Values estimated by a neural network:

ML-HSE06 + SOC gives the junction between InAs and InAs1−xPx (x = 0.625) (substrate: GaSb(001)) (remark: this method failed a lab check) a conduction band lineup (second layer measured from the first layer) of 0.29 eV.
ML-HSE06 + SOC gives GaN/In0.1875Al0.1875Ga0.625N on AlN(0001) (remark: this method failed a lab check) a conduction band lineup (second layer measured from the first layer) of -0.37 eV.
ML-HSE06 + SOC gives the junction between ZnxCd1−xSe (x = 0.25) and GaAs1−xPx (x = 0.0625) (substrate: GaAs(001)) (remark: this method failed a lab check) a conduction band lineup (second layer measured from the first layer) of 0.51 eV.
ML-HSE06 + SOC predicts that the junction between GaAs1−xSbx (x = 0.75) and Al0.375Ga0.625As0.375Sb0.625 (substrate: InP(001)) (remark: this method failed a lab check) has a conduction band lineup (second layer measured from the first layer) of 0.26 eV.
ML-HSE06 + SOC gives the junction between InxAl1−xP (x = 0.125) and HgxZn1−xS (x = 0.5) (substrate: Ge(110)) (remark: this method failed a lab check) a conduction band lineup (second layer measured from the first layer) of -0.86 eV.
ML-HSE06 + SOC gives the junction between AlxGa1−xN (x = 0.75) and In0.125Al0.625Ga0.25N (substrate: GaN(0001)) (remark: this method failed a lab check) a conduction band lineup (second layer measured from the first layer) of -0.61 eV.
ML-HSE06 + SOC gives the junction between InxGa1−xAs (x = 0.5) and Zn0.6875Cd0.3125S0.375Te0.625 (substrate: InAs(001)) (remark: this method failed a lab check) a conduction band lineup (second layer measured from the first layer) of 0.79 eV.
ML-HSE06 + SOC predicts that the junction between InxGa1−xAs (x = 0.8125) and AlxGa1−xAs (x = 0.75) (substrate: InP(001)) (remark: this method failed a lab check) has a conduction band lineup (second layer measured from the first layer) of 0.84 eV.
ML-HSE06 + SOC gives the junction between InxGa1−xN (x = 0.1875) and In0.375Al0.1875Ga0.4375N (substrate: GaN(0001)) (remark: this method failed a lab check) a conduction band lineup (second layer measured from the first layer) of -0.21 eV.
ML-HSE06 + SOC gives the junction between In0.125Al0.75Ga0.125N and AlxGa1−xN (x = 0.5) (substrate: In0.1875Ga0.8125N(10−10)) (remark: this method failed a lab check) a conduction band lineup (second layer measured from the first layer) of 0.05 eV.
ML-HSE06 + SOC gives the junction between InxAl1−xP (x = 0.6875) and Si (substrate: GaAs(001)) (remark: this method failed a lab check) a conduction band lineup (second layer measured from the first layer) of -0.79 eV.
ML-HSE06 + SOC gives the junction between AlxGa1−xAs (x = 0.1875) and HgxZn1−xS (x = 0.4375) (substrate: AlAs0.8125Sb0.1875(001)) (remark: this method failed a lab check) a conduction band lineup (second layer measured from the first layer) of -0.64 eV.
ML-HSE06 + SOC predicts that the junction between Si1−xGex (x = 0.90625) and InxAl1−xAs (x = 0.3125) (substrate: InP(001)) (remark: this method failed a lab check) has a conduction band lineup (second layer measured from the first layer) of 0.56 eV.
ML-HSE06 + SOC gives the junction between AlAs and InxAl1−xAs (x = 0.25) (substrate: AlAs0.75P0.25(001)) (remark: this method failed a lab check) a conduction band lineup (second layer measured from the first layer) of 0.04 eV.
ML-HSE06 + SOC gives Zn0.9375Cd0.0625Te/Zn0.875Mg0.125Te on InAs(110) (remark: this method failed a lab check) a conduction band lineup (second layer measured from the first layer) of 0.07 eV.
ML-HSE06 + SOC gives Mg0.25Zn0.75O/Al0.875Ga0.125N on AlN(0001) (remark: this method failed a lab check) a conduction band lineup (second layer measured from the first layer) of 1.28 eV.
ML-HSE06 + SOC gives the junction between InP and GaAs1−xPx (x = 0.3125) (substrate: GaAs0.75P0.25(001)) (remark: this method failed a lab check) a conduction band lineup (second layer measured from the first layer) of 0.36 eV.
ML-HSE06 + SOC predicts that the junction between Si1−xGex (x = 0.03125) and Si1−xGex (x = 0.125) (substrate: Ge(110)) (remark: this method failed a lab check) has a conduction band lineup (second layer measured from the first layer) of 0.06 eV.
ML-HSE06 + SOC gives the junction between GaAs and HgxCd1−xS (x = 0.4375) (substrate: GaAs(001)) (remark: this method failed a lab check) a conduction band lineup (second layer measured from the first layer) of -0.97 eV.
ML-HSE06 + SOC predicts that the junction between MgTe and Zn0.8125Cd0.1875S0.3125Se0.6875 (substrate: GaAs(001)) (remark: this method failed a lab check) has a conduction band lineup (second layer measured from the first layer) of -0.53 eV.
ML-HSE06 + SOC predicts that the junction between In0.625Al0.1875Ga0.1875P and GaAs1−xPx (x = 0.3125) (substrate: Ge(110)) (remark: this method failed a lab check) has a conduction band lineup (second layer measured from the first layer) of -0.10 eV.
ML-HSE06 + SOC gives the junction between Ge and ZnxMg1−xS (x = 0.5) (substrate: In0.25Ga0.75P(001)) (remark: this method failed a lab check) a conduction band lineup (second layer measured from the first layer) of 0.24 eV.
ML-HSE06 + SOC gives the junction between AlP and GaAs1−xPx (x = 0.375) (substrate: Ge(110)) (remark: this method failed a lab check) a conduction band lineup (second layer measured from the first layer) of 0.32 eV.
ML-HSE06 + SOC predicts that the junction between CdxMg1−xS (x = 0.9375) and In0.3125Ga0.6875As0.6875P0.3125 (substrate: InP(001)) (remark: this method failed a lab check) has a conduction band lineup (second layer measured from the first layer) of 0.06 eV.